Estimated by a model fitted to DFT

formula, method, remark, work of separation [J/m²]
film of BaSe₃(001) on BaGeF₆(01-12), surrogate r²SCAN+rVV10, -, 0.56
film of BaPd(111) on Sr₂TiO₄(001), surrogate r²SCAN+rVV10, this method failed a lab check: work of separation, 0.76
P63/mmc Zr(10-10) on Fm-3m Rb2SnCl6(100), surrogate r²SCAN+rVV10, this method failed a lab check: work of separation, 0.63
film of Sr₂In₂O₅(100) on InPS₄(100), surrogate r²SCAN+rVV10, -, 1.25
film of CoPt(100) on WB₂(0001), surrogate r²SCAN+rVV10, -, 5.68
P-3m1 Ta2C(01-11) on I-42d AgGaTe2(110), surrogate r²SCAN+rVV10, this method failed a lab check: work of separation, 1.65
film of NbAu₂(11-20) on Ge(100), surrogate r²SCAN+rVV10, this method failed a lab check: work of separation, 2.27
film of MnIr(110) on CaCd₂As₂(0001), surrogate r²SCAN+rVV10, this method failed a lab check: work of separation, 2.14
film of Sn(110) on TmAu(110), surrogate r²SCAN+rVV10, -, 1.93
film of CoGe(110) on cubic GeTe(110), surrogate r²SCAN+rVV10, this method failed a lab check: work of separation, 1.66
film of CoSi₂(110) on SrSn₂As₂(0001), surrogate r²SCAN+rVV10, -, 1.31
film of SrCuAs(0001) on Li₃P(10-10), surrogate r²SCAN+rVV10, -, 1.15
film of TaNi₂(001) on Cu(100), surrogate r²SCAN+rVV10, -, 3.79
Pnma ZrGe(001) on C2221 Y3TaO7(010), surrogate r²SCAN+rVV10, this method failed a lab check: work of separation, 1.42
film of Pd(111) on LiPb(10-11), surrogate r²SCAN+rVV10, -, 2.56
film of Ba₂ZnSb₂(010) on ZnCN₂(110), surrogate r²SCAN+rVV10, -, 0.76
P4/nmm Ta2Se(001) on Fm-3m YN(100), surrogate r²SCAN+rVV10, this method failed a lab check: work of separation, 0.75
film of BaAg₂(011) on LuVO₄(100), surrogate r²SCAN+rVV10, this method failed a lab check: work of separation, 0.89
film of Au(110) on TcP₃(100), surrogate r²SCAN+rVV10, this method failed a lab check: work of separation, 1.89
film of CuScO₂(10-10) on MgAl₂C₂(0001), surrogate r²SCAN+rVV10, -, 1.24
film of CaSnF₆(11-20) on BaZrO₃(100), surrogate r²SCAN+rVV10, -, 0.76
film of ZrGe₂(010) on KLuS₂(10-11), surrogate r²SCAN+rVV10, this method failed a lab check: work of separation, 0.55
film of NiAl(110) on BeO(10−10) (wurtzite type), surrogate r²SCAN+rVV10, this method failed a lab check: a work of adhesion's change between two substrates, 0.74
film of NbIr₃(100) on BaHCl(101), surrogate r²SCAN+rVV10, this method failed a lab check: work of separation, 1.49